Estimates from a network trained on simulations for materials that may not exist (not first-principles results)

Calculations on the interface between CoTl and a-HfO$_2$, with 2 O/nm² at the interface with ML-r2SCAN meta-GGA (remark: a learned potential made the glass; this method failed a lab check) yield an effective work function of 4.43 eV. With ML-r2SCAN meta-GGA, we obtain for the interface between crystalline MoRe and a-ZrO$_2$, with 4.5 O/nm² at the interface (remark: a learned potential made the glass; this method failed a lab check) an effective work function of 4.46 eV. With ML-r2SCAN meta-GGA, we obtain for the interface between In$_3$Ti and a-HfO$_2$ (remark: a learned potential made the glass; this method failed a lab check) an effective work function of 3.87 eV. Calculations on the interface between crystalline AgHfN$_2$ and a-Al$_2$O$_3$, with 2 O/nm² at the interface with ML-r2SCAN meta-GGA (remark: a learned potential made the glass; this method failed a lab check) yield an effective work function of 4.21 eV. With ML-r2SCAN meta-GGA, we obtain for the interface between crystalline NbTiC$_2$ and a-HfO$_2$ (remark: a learned potential made the glass; this method failed a lab check) an effective work function of 4.17 eV. With ML-r2SCAN meta-GGA, we obtain for the interface between V$_3$Bi and a-ZrO$_2$ (remark: a learned potential made the glass; this method failed a lab check) an effective work function of 4.11 eV. With ML-r2SCAN meta-GGA, we obtain for the interface between Au$_3$V and a-Al$_2$O$_3$, with 2 O/nm² at the interface (remark: a learned potential made the glass; this method failed a lab check) an effective work function of 5.08 eV. Calculations on the interface between Cr$_3$La and a-HfO$_2$ with ML-r2SCAN meta-GGA (remark: a learned potential made the glass; this method failed a lab check) yield an effective work function of 3.35 eV. Calculations on the interface between cobalt and a-HfO$_2$, with 7 O/nm² at the interface with ML-r2SCAN meta-GGA (remark: a learned potential made the glass; this method failed a lab check) yield an effective work function of 5.30 eV. Calculations on the interface between largely disordered CdSc and a-Al$_2$O$_3$ with ML-r2SCAN meta-GGA (remark: a learned potential made the glass; this method failed a lab check) yield an effective work function of 3.41 eV. With ML-r2SCAN meta-GGA, we obtain for the interface between crystalline Hf$_3$TaC$_4$ and a-Al$_2$O$_3$, with 7 O/nm² at the interface (remark: a learned potential made the glass; this method failed a lab check) an effective work function of 4.03 eV. Calculations on the interface between TiMo and a-SiO$_2$ with ML-r2SCAN meta-GGA (remark: a learned potential made the glass; this method failed a lab check) yield an effective work function of 3.84 eV. With ML-r2SCAN meta-GGA, we obtain for the interface between TiZr and a-HfSiO$_4$ (remark: a learned potential made the glass; this method failed a lab check) an effective work function of 3.95 eV. Calculations on the interface between crystalline V$_3$Hf and a-HfO$_2$ with ML-r2SCAN meta-GGA (remark: a learned potential made the glass; this method failed a lab check) yield an effective work function of 3.60 eV. With ML-r2SCAN meta-GGA, we obtain for the interface between Nb$_3$Be and a-HfO$_2$ (remark: a learned potential made the glass; this method failed a lab check) an effective work function of 3.75 eV. Calculations on W3Tl on amorphous HfO2 with 4.5 O/nm² between them with ML-r2SCAN meta-GGA (remark: a learned potential made the glass; this method failed a lab check) yield an effective work function of 4.45 eV.